Machine-learning estimates, not calculations

Crystal & Functional & Remark & Result \\
\hline
P-42m AgIn5Se8(001) on Pnma SrHfO3(101) & ML-r2SCAN+rVV10 & - & work of separation (WoS) 0.69 J m-2 \\
Ti (0001) coating on Al$_2$O$_3$ (01$\bar{1}$2) (corundum structure) & ML-r2SCAN+rVV10 & this method failed a lab check: a work of adhesion's change between two substrates & interfacial cleavage energy 2.55 J m-2 \\
NdMg$_2$ (110) (Fd$\bar{3}$m) with a MoC (10$\bar{1}$0) (P$\bar{6}$m2) overlayer & ML-r2SCAN+rVV10 & - & work of separation (WoS) 3.23 J m-2 \\
ThN (110) (Fm$\bar{3}$m) with a Mo$_3$Ge (100) (Pm$\bar{3}$n) overlayer & ML-r2SCAN+rVV10 & - & work of separation (WoS) 3.19 J m-2 \\
Pm-3m PrHg(110) on Pm-3m MgAu(111) & ML-r2SCAN+rVV10 & - & work of separation (WoS) 1.94 J m-2 \\
HfPdSn (100) (F$\bar{4}$3m) with a Co (0001) (P6$_3$/mmc) overlayer & ML-r2SCAN+rVV10 & this method failed a lab check: work of separation & work of separation (WoS) 3.41 J m-2 \\
PtSe$_2$ (0001) (P$\bar{3}$m1) with a Dy (0001) (P6$_3$/mmc) overlayer & ML-r2SCAN+rVV10 & - & work of separation (WoS) 2.51 J m-2 \\
Pn-3m Ag2O(100) on P-3m1 Nd2O3(0001) & ML-r2SCAN+rVV10 & - & work of separation (WoS) 1.32 J m-2 \\
TiAl(101) on CoSi(001) (FeSi structure) & ML-r2SCAN+rVV10 & this method has passed no lab check, and failed one on pairs that react & interfacial cleavage energy 3.74 J m-2 \\
Fm-3m Au(100) on Fm-3m SrS(100) & ML-r2SCAN+rVV10 & this method failed a lab check: work of separation & work of separation (WoS) 1.01 J m-2 \\
Pm-3m LuMg(110) on Fm-3m TaC(100) & ML-r2SCAN+rVV10 & - & work of separation (WoS) 2.78 J m-2 \\
RbBr (100) (Fm$\bar{3}$m) with an Ag$_3$PSe$_4$ (110) (Pmn2$_1$) overlayer & ML-r2SCAN+rVV10 & - & work of separation (WoS) 0.22 J m-2 \\
Ca$_2$Sn (001) (Pnma) with a WC (10$\bar{1}$0) (P$\bar{6}$m2) overlayer & ML-r2SCAN+rVV10 & this method failed a lab check: work of separation & work of separation (WoS) 2.09 J m-2 \\
Cr (110) coating on TiO$_2$ (001) (brookite structure) & ML-r2SCAN+rVV10 & this method failed a lab check: a work of adhesion's change between two substrates & interfacial cleavage energy 2.22 J m-2 \\
P42/mnm MoO2(001) on Pmmn CuTe(001) & ML-r2SCAN+rVV10 & - & work of separation (WoS) 0.74 J m-2 \\
K (110) coating on C (0001) (graphite structure) & ML-r2SCAN+rVV10 & this method failed its lab check & interfacial cleavage energy 0.49 J m-2 \\
CsPbBr$_3$ (010) (Pnma) with a MgS (100) (Fm$\bar{3}$m) overlayer & ML-r2SCAN+rVV10 & - & work of separation (WoS) 0.42 J m-2 \\
Cmce BaSiN2(010) on R-3c LaAlO3(11-20) & ML-r2SCAN+rVV10 & - & work of separation (WoS) 0.71 J m-2 \\
Cu$_{15}$Si$_4$ (100) (I$\bar{4}$3d) with a Ni (100) (Fm$\bar{3}$m) overlayer & ML-r2SCAN+rVV10 & - & work of separation (WoS) 4 J m-2 \\
Mo$_3$Te$_4$ (10$\bar{1}$1) (R$\bar{3}$) with a W (100) (Im$\bar{3}$m) overlayer & ML-r2SCAN+rVV10 & - & work of separation (WoS) 2.63 J m-2 \\
PbF$_2$ (111) (Fm$\bar{3}$m) with a ZrIr$_3$ (111) (Pm$\bar{3}$m) overlayer & ML-r2SCAN+rVV10 & this method failed a lab check: work of separation & work of separation (WoS) 1.31 J m-2 \\
TiO$_2$ (112) (I4$_1$/amd) with an YB$_2$ (11$\bar{2}$0) (P6/mmm) overlayer & ML-r2SCAN+rVV10 & this method failed a lab check: work of separation & work of separation (WoS) 2.09 J m-2 \\
Cmcm TiSi2(010) on Im-3m V(111) & ML-r2SCAN+rVV10 & - & work of separation (WoS) 5.03 J m-2 \\
SnNb$_2$O$_6$ (100) (C2/c) with a Pt$_3$Ge (101) (I4/mcm) overlayer & ML-r2SCAN+rVV10 & this method failed a lab check: work of separation & work of separation (WoS) 1.17 J m-2 \\